These calculated values have been blurred a little, so none is exact

{"compound": "monoclinic HfO2", "space_group": "P21/c", "system": "W-vacancy pair (W_Hf–V_O)", "method": "approximate HSE", "transition level above valence band (+3/+2) [eV]": 2.84}
{"compound": "4H-SiC", "space_group": "P63mc", "system": "Si monovacancy", "method": "approximate HSE", "remark": "v_Si can rearrange into a lower defect", "transition level above valence band (0/-1) [eV]": 1.56}
{"compound": "beta-Ga2O3", "system": "C-on-O substitution", "method": "approximate HSE", "transition level above valence band (-1/-2) [eV]": 3.32}
{"compound": "HfZrO4", "space_group": "Pc", "system": "Sc on Hf's site next to Ti on Hf's site, an ordered alloy", "method": "approximate HSE", "remark": "the host may rearrange around Sc_Hf–Ti_Hf(+1); the host may rearrange around Sc_Hf–Ti_Hf(+2)", "transition level above valence band (+2/+1) [eV]": 0.02}